Estimated by a model fitted to DFT

According to ML-estimated r²SCAN+rVV10, a cubic Cu(100)/tetragonal YPO$_4$(110) stack (remark: this method failed a lab check: work of separation) has a W$_{sep}$ of 0.75 J m⁻². At the ML-estimated r²SCAN+rVV10 level, Pm-3m TmAu(111) on P-3m1 BaMg2P2(10-11) (remark: this method failed a lab check: work of separation) shows a W$_{sep}$ of 1.35 J m⁻². At the ML-estimated r²SCAN+rVV10 level, C2/m Ni3Sn4(001) on Fd-3m LaPt2(100) shows a W$_{sep}$ of 2.54 J m⁻². At the ML-estimated r²SCAN+rVV10 level, the ilmenite-structured MgTiO$_3$(10$\bar{1}$4)–Co(0001) interface (remark: this method failed a lab check: a work of adhesion's change between two substrates) shows a W$_{sep}$ of 1.21 J m⁻². At the ML-estimated r²SCAN+rVV10 level, Fd-3m Gd2Ti2O7(110) on F-43m InP(110) shows a W$_{sep}$ of 0.65 J m⁻². At the ML-estimated r²SCAN+rVV10 level, a hexagonal Zr$_5$Ge$_3$(10$\bar{1}$0)/cubic Mo(110) stack shows a W$_{sep}$ of 4.62 J m⁻². According to ML-estimated r²SCAN+rVV10, a cubic Cr(110)/orthorhombic FeAl$_6$(001) stack has a W$_{sep}$ of 3.76 J m⁻². At the ML-estimated r²SCAN+rVV10 level, Fm-3m Ni(110) on Immm K2PtS2(011) (remark: this method failed a lab check: work of separation) shows a W$_{sep}$ of 1.44 J m⁻². At the ML-estimated r²SCAN+rVV10 level, a W(100) [Pm$\bar{3}$n]/cubic Al(100) stack shows a W$_{sep}$ of 4.42 J m⁻². At the ML-estimated r²SCAN+rVV10 level, a tetragonal Ta$_5$Si$_3$(110)/trigonal SiO$_2$(01$\bar{1}$1) stack (remark: this method failed a lab check: work of separation) shows a W$_{sep}$ of 2.58 J m⁻². At the ML-estimated r²SCAN+rVV10 level, a cubic TiRe(100)/orthorhombic CuSe$_2$(010) stack shows a W$_{sep}$ of 3.62 J m⁻². At the ML-estimated r²SCAN+rVV10 level, I4/mmm In(101) on I-42m Ag2ZnSnS4(103) (remark: this method failed a lab check: work of separation) shows a W$_{sep}$ of 0.93 J m⁻². At the ML-estimated r²SCAN+rVV10 level, an orthorhombic LaRh(010)/hexagonal YSi$_2$(10$\bar{1}$0) stack shows a W$_{sep}$ of 2.54 J m⁻². According to ML-estimated r²SCAN+rVV10, P3112 V6C5(0001) on Pm-3m Ti3InN(111) has a W$_{sep}$ of 5.45 J m⁻². According to ML-estimated r²SCAN+rVV10, Mo5Si3 (100) deposited on BaNiO3 (11-20) (remark: this method failed a lab check: work of separation) has a W$_{sep}$ of 4 J m⁻². At the ML-estimated r²SCAN+rVV10 level, a cubic LaSe(100)/hexagonal AlB$_2$(10$\bar{1}$1) stack shows a W$_{sep}$ of 1.88 J m⁻². According to ML-estimated r²SCAN+rVV10, the orthorhombic perovskite-structured LaScO$_3$(100)–RuAl(110) interface (remark: this method failed a lab check: a work of adhesion's change between two substrates) has a W$_{sep}$ of 1.6 J m⁻². According to ML-estimated r²SCAN+rVV10, a cubic ScPt$_3$(110)/hexagonal Ru(10$\bar{1}$1) stack has a W$_{sep}$ of 4.44 J m⁻². According to ML-estimated r²SCAN+rVV10, the rock salt-structured SrO(110)–Al(111) interface (remark: this method failed a lab check: a work of adhesion's change between two substrates) has a W$_{sep}$ of 1.61 J m⁻². At the ML-estimated r²SCAN+rVV10 level, an orthorhombic Si$_2$N$_2$O(100)/hexagonal K$_3$P(0001) stack shows a W$_{sep}$ of 1.55 J m⁻². According to ML-estimated r²SCAN+rVV10, an orthorhombic Pd$_3$S(110)/tetragonal WB(001) stack has a W$_{sep}$ of 3.03 J m⁻². At the ML-estimated r²SCAN+rVV10 level, a cubic LiTl(110)/tetragonal TaTe$_4$(100) stack shows a W$_{sep}$ of 0.82 J m⁻². According to ML-estimated r²SCAN+rVV10, a cubic Pt(100)/orthorhombic FeB(210) stack has a W$_{sep}$ of 4.43 J m⁻². At the ML-estimated r²SCAN+rVV10 level, a cubic Mo(110)/hexagonal Na$_3$P(10$\bar{1}$0) stack (remark: this method failed a lab check: work of separation) shows a W$_{sep}$ of 1.63 J m⁻².